Y5Sn2Se2 (space group Cmce); ML-DFT (r2SCAN); estimated band-gap energy 0.00 eV
Ca4P2S (space group No. 65); ML-DFT (r2SCAN); estimated band-gap energy 1.27 eV
GaN2Tm3 (space group No. 164); ML-DFT (r2SCAN) (remark: 4f levels left out); estimated band-gap energy 0.00 eV
Sr-Ca-Pt compound SrCaPt (space group No. 160); ML-DFT (r2SCAN); estimated band-gap energy 0.00 eV
manganese nickel cobalt carbide MnNi2CoC (space group No. 123); ML-DFT (r2SCAN); estimated band-gap energy 0.00 eV
AlRu8Si7Ta14Ti2 (space group No. 12); ML-DFT (r2SCAN); estimated band-gap energy 0.00 eV
samarium palladium germanide SmPd2Ge2 (space group No. 139); ML-DFT (r2SCAN) (remark: 4f levels left out); estimated band-gap energy 0.00 eV
Ir-Cu-Al compound IrCuAl2 (space group No. 123); ML-r2SCAN+rVV10; estimated band-gap energy 0.00 eV
Ni4B2S6O25 (space group P3); ML-r2SCAN+U; estimated band-gap energy 4.18 eV
Cs3NbSe2Te2 (space group No. 166); ML-r2SCAN+rVV10; estimated band-gap energy 1.77 eV
Ge5Ir3Pt3Y2 (space group No. 1); ML-DFT (r2SCAN); estimated band-gap energy 0.00 eV
Y-Zr-Al-Fe compound Y6Zr6AlFe6 (space group No. 29); ML-DFT (r2SCAN); estimated band-gap energy 0.00 eV
N14Si11 (space group No. 187); ML-DFT (r2SCAN); estimated band-gap energy 3.17 eV
Ba-Mg-Au compound Ba5MgAu (space group No. 15); ML-DFT (r2SCAN); estimated band-gap energy 0.00 eV
Hf-Co-Sn compound HfCo9Sn2 (space group No. 164); ML-DFT (r2SCAN); estimated band-gap energy 0.00 eV
Ca-Ag-Ga compound Ca2Ag3Ga2 (space group No. 12); ML-DFT (r2SCAN); estimated band-gap energy 0.00 eV